MnFe2TiO6 [P-4] was studied in ML-r²SCAN+U shifted to the HSE06 gap, where its energy at which direct absorption first reaches 10 per micrometre equals 2.83 eV.
Within ML-r²SCAN+U shifted to the HSE06 gap, VBi12S5O15 [P21] is found to have an energy at which direct absorption first reaches 10 per micrometre of 3.86 eV.
MgCoAlTe4 [I-4] was studied in ML-r²SCAN+rVV10 shifted to the HSE06 gap, where its energy at which direct absorption first reaches 10 per micrometre equals 1.91 eV.
Co5MgO12 [P-1] was studied in ML-r²SCAN+U+rVV10 shifted to the HSE06 gap, where its energy at which direct absorption first reaches 10 per micrometre equals 2.79 eV.
Within ML-r²SCAN shifted to the HSE06 gap, LiAl5Si4ON10 [C2] is found to have an energy at which direct absorption first reaches 10 per micrometre of 6.76 eV.
C6H6RbMoO4 [P21/c] was studied in ML-r²SCAN+rVV10 shifted to the HSE06 gap, where its energy at which direct absorption first reaches 10 per micrometre equals 3.66 eV.
CsIrSeS6 [Imma] was studied in ML-r²SCAN shifted to the HSE06 gap, where its energy at which direct absorption first reaches 10 per micrometre equals 2.02 eV.
Rb2LiPu3O12 [R-3m] was studied in ML-r²SCAN shifted to the HSE06 gap + spin-orbit coupling, where its energy at which direct absorption first reaches 10 per micrometre equals 2.87 eV.
SrMnPuO6 [P312] was studied in ML-r²SCAN shifted to the HSE06 gap, where its energy at which direct absorption first reaches 10 per micrometre equals 3.15 eV.
Tl2ZnNbS4 [P-4] was studied in ML-r²SCAN+rVV10 shifted to the HSE06 gap, where its energy at which direct absorption first reaches 10 per micrometre equals 2.21 eV.
(H5O2)2(SeO4) [P-421c] was studied in ML-r²SCAN+rVV10 shifted to the HSE06 gap, where its energy at which direct absorption first reaches 10 per micrometre equals 7.87 eV.
Within ML-r²SCAN shifted to the HSE06 gap, Sr7Sc14PbS29 [Pnma] is found to have an energy at which direct absorption first reaches 10 per micrometre of 3.36 eV.